Compound	Space group	System	Theory	Remark	Result
VRh on H-terminated diamond(110)	-	-	ML-r²SCAN with HSE06 band edges	this method failed a lab check	φ_Bn 4.68 eV
potassium titanium tungsten oxide (K2TiW3O12)	#166	migration of the O vacancy, ion charge: -2, path: the easiest	ML-r²SCAN on a learned potential's paths	-	E_mig 0.92 eV
lanthanum manganese germanide (La2MnGe3)	#25	-	ML-r2SCAN meta-GGA	-	plasma energy ħω_p 2.71 eV
Fm-3m SrF2(111) on Fm-3m ScN(100)	-	-	ML-r²SCAN+rVV10 with HSE06 band edges	-	valence-band offset (SrF2 minus ScN) -5.87 eV
Ni2Si/AlN (10-10) contact	-	-	ML-r²SCAN with HSE06 band edges	this method failed a lab check	φ_Bn 2.71 eV
amorphous Si49Sc33La12Ni6 oxynitride with 34% N	-	-	ML-r2SCAN meta-GGA	a learned potential made the glass	predicted electronic gap counting tail states 2.99 eV
monolayer phosphorene on Td-MoTe2	-	-	ML-r²SCAN+rVV10	-	rigid work of separation 0.30 J m⁻²
non-crystalline Co77Si5N5H13 (at.%, density 2.428 g/cm³)	-	-	ML-r²SCAN+rVV10	a learned potential made the glass	Young's modulus (Y) 194 GPa
calcium zirconium oxide (CaZrO3)	#62	-	ML-r²SCAN+U	without LO-TO splitting	top zone-centre optical mode 781 cm^-1
copper zinc iodide (Cu2ZnI4)	#121	-	ML-r²SCAN+rVV10	-	predicted bandgap 2.02 eV
zinc scandium molybdenum sulfide (ZnScMoS4)	#74	-	ML-HSE06 hybrid DFT	-	predicted bandgap 1.46 eV
gadolinium aluminum fluoride (GdAlF6)	#225	-	ML-r2SCAN meta-GGA	-	valence-band hole effective mass 5.8 m0
LuSc/a-Al2O3 interface	-	-	ML-r2SCAN meta-GGA	a learned potential made the glass; this method failed a lab check	EWF 3.40 eV
NaRuO3	R-3c	-	ML-r²SCANh	without LO-TO splitting	top zone-centre optical mode 765 cm^-1
Ba-Zn-Al compound BaZn3Al3	#11	(2 0 1) surface	ML-r2SCAN meta-GGA	-	WF 3.43 eV
Ba2Cd(BO3)2	#68	F(O), in the growth that favours it most	ML-r²SCAN with HSE06 band edges	further charges may be stable	formation energy with the Fermi level at midgap 0.83 eV